Surrogate-model predictions

| Crystal | Functional | Remark | Result |
|---|---|---|---|
| Ca3GeO(121)/GaP(110) | surrogate r2SCAN+rVV10 | - | work of interfacial separation 1.14 J m⁻² |
| YZn(100)/TaMoN(001) | surrogate r2SCAN+rVV10 | - | work of interfacial separation 2.46 J m⁻² |
| LaNi2(110)/Sr3GeO(100) | surrogate r2SCAN+rVV10 | this method failed a lab check: work of separation | work of interfacial separation 1.53 J m⁻² |
| TiSb2(110)/As(0001) | surrogate r2SCAN+rVV10 | - | work of interfacial separation 0.79 J m⁻² |
| P63/mmc AuSn(0001) on Pm-3m PrHg(100) | surrogate r2SCAN+rVV10 | - | work of interfacial separation 3 J m⁻² |
| scheelite-type SrMoO4(112) with a Ni(001) overlayer | surrogate r2SCAN+rVV10 | this method failed a lab check: a work of adhesion's change between two substrates | work of separation (WoS) 1.11 J m⁻² |
| cubic TaN(100)/LuMg(111) | surrogate r2SCAN+rVV10 | - | work of interfacial separation 2.47 J m⁻² |
| P63/mmc Pt2Si3(10-10) on Im-3m Ta(100) | surrogate r2SCAN+rVV10 | - | work of interfacial separation 4.2 J m⁻² |
| LiPd(10-10)/ZnGa2O4(100) | surrogate r2SCAN+rVV10 | this method failed a lab check: work of separation | work of interfacial separation 2.33 J m⁻² |
| NdSe(100)/ScAl3(100) | surrogate r2SCAN+rVV10 | - | work of interfacial separation 1.93 J m⁻² |
| AuSn(10-11)/ScSb(100) | surrogate r2SCAN+rVV10 | - | work of interfacial separation 1.15 J m⁻² |
| Fm-3m TaC(100) on P4/mmm Sr2Nb5O9(001) | surrogate r2SCAN+rVV10 | - | work of interfacial separation 1.26 J m⁻² |
| ZrSi2(021)/Hf(0001) | surrogate r2SCAN+rVV10 | - | work of interfacial separation 3.81 J m⁻² |
| NdCd(100)/SrTiO3(100) | surrogate r2SCAN+rVV10 | this method failed a lab check: work of separation | work of interfacial separation 3.17 J m⁻² |
| TaSi2(10-11)/CoSn(0001) | surrogate r2SCAN+rVV10 | - | work of interfacial separation 4.1 J m⁻² |
| Hf(0001)/Ho(0001) | surrogate r2SCAN+rVV10 | - | work of interfacial separation 3.04 J m⁻² |
| Na3OCl(100)/PbSe(110) | surrogate r2SCAN+rVV10 | - | work of interfacial separation 0.67 J m⁻² |
| InP(100)/hexagonal MoS2(0001) | surrogate r2SCAN+rVV10 | - | work of interfacial separation 0.29 J m⁻² |
| TbZn(100)/NbP(103) | surrogate r2SCAN+rVV10 | - | work of interfacial separation 3.12 J m⁻² |
| Mo2N(001)/RuP2(101) | surrogate r2SCAN+rVV10 | this method failed a lab check: work of separation | work of interfacial separation 3.09 J m⁻² |
| Fe2B(101)/hexagonal Co(10-10) | surrogate r2SCAN+rVV10 | - | work of interfacial separation 4.74 J m⁻² |
| CuPd(110) on SnO(001) (litharge structure) | surrogate r2SCAN+rVV10 | this method failed a lab check: a work of adhesion's change between two substrates | work of separation (WoS) 1.81 J m⁻² |
| MoSi2(110)/TiN(100) | surrogate r2SCAN+rVV10 | - | work of interfacial separation 1.83 J m⁻² |
| ZrGeO4(112)/CaO2(001) | surrogate r2SCAN+rVV10 | - | work of interfacial separation 0.97 J m⁻² |
| tetragonal HfO2(100)/NaInS2(10-14) | surrogate r2SCAN+rVV10 | - | work of interfacial separation 0.56 J m⁻² |
| TiN(001) on IrO2(110) (rutile structure) | surrogate r2SCAN+rVV10 | this method has passed no lab check, and failed one on pairs that react | work of separation (WoS) 3.13 J m⁻² |
| Ca2Ta2O7(110)/LiTa3O8(110) | surrogate r2SCAN+rVV10 | - | work of interfacial separation 1.23 J m⁻² |
| P-3m1 Ti2O(10-10) on F-43m YPtSb(100) | surrogate r2SCAN+rVV10 | this method failed a lab check: work of separation | work of interfacial separation 3.19 J m⁻² |
| V3Ge(110)/Hf5Si3(10-10) | surrogate r2SCAN+rVV10 | - | work of interfacial separation 4.65 J m⁻² |
| MgB2(10-10)/Sr2NBr(10-14) | surrogate r2SCAN+rVV10 | this method failed a lab check: work of separation | work of interfacial separation 2.21 J m⁻² |
| Pm-3m MgAg(100) on Pa-3 MgTe2(100) | surrogate r2SCAN+rVV10 | this method failed a lab check: work of separation | work of interfacial separation 1.49 J m⁻² |
| rock salt-type NaCl(001) with a Ca(001) overlayer | surrogate r2SCAN+rVV10 | this method failed a lab check: a work of adhesion's change between two substrates | work of separation (WoS) 0.23 J m⁻² |